Within ML-DFT (r2SCAN), AuPt₂Sr in R3̄m is found to have a 44 component of the elastic stiffness tensor in Voigt notation of 40.6 GPa. Within ML-DFT (r2SCAN), Zn₃GaBa₂ in R3̄m is found to have a 44 component of the elastic stiffness tensor in Voigt notation of 15.8 GPa. VCuO₂ in R3̄m was studied in ML-DFT (r2SCAN), where its 44 component of the elastic stiffness tensor in Voigt notation equals 32.6 GPa. Within ML-DFT (r2SCAN), SnCu₂Se₂S in Cmc2₁ is found to have a 44 component of the elastic stiffness tensor in Voigt notation of 23.1 GPa. Within ML-DFT (r2SCAN), La₂Sb₂Ge₂C in C2/m is found to have a 44 component of the elastic stiffness tensor in Voigt notation of 34.3 GPa. SrNF₆ in R3̄m was studied in ML-DFT (r2SCAN), where its 44 component of the elastic stiffness tensor in Voigt notation equals 14.0 GPa. Rh₂WV in P4/mmm was studied in ML-DFT (r2SCAN), where its 44 component of the elastic stiffness tensor in Voigt notation equals 166.4 GPa. Within ML-DFT (r2SCAN), CoFeInSc in P4mm is found to have a 44 component of the elastic stiffness tensor in Voigt notation of 66.1 GPa. Within ML-r²SCAN+rVV10 and r²SCAN, BaSb in P6̄2m is found to have a 44 component of the elastic stiffness tensor in Voigt notation of 17.5 GPa. Within ML-DFT (r2SCAN), MgAuGd in P6̄2m is found to have a 44 component of the elastic stiffness tensor in Voigt notation of 39.8 GPa. Within ML-DFT (r2SCAN), Pd₂Ta₂Zr₃As₄ in Pm is found to have a 44 component of the elastic stiffness tensor in Voigt notation of 75.7 GPa. Within ML-DFT (r2SCAN), GaLa₃S₂O₄ in P3̄m1 is found to have a 44 component of the elastic stiffness tensor in Voigt notation of 47.5 GPa. Within ML-DFT (r2SCAN), Ba6Ga6P2F25 in C2/m is found to have a 44 component of the elastic stiffness tensor in Voigt notation of 23.3 GPa. Within ML-r²SCAN+U+rVV10, Hg₇Ti₃Cs₇SCl₂₈ in P1̄ is found to have a 44 component of the elastic stiffness tensor in Voigt notation of 8.9 GPa. Si₂Ti₃Rh₃ in Pmmm was studied in ML-DFT (r2SCAN), where its 44 component of the elastic stiffness tensor in Voigt notation equals 96.7 GPa. Within ML-DFT (r2SCAN), Cd₃Ca₄ in R3̄ is found to have a 44 component of the elastic stiffness tensor in Voigt notation of 15.7 GPa.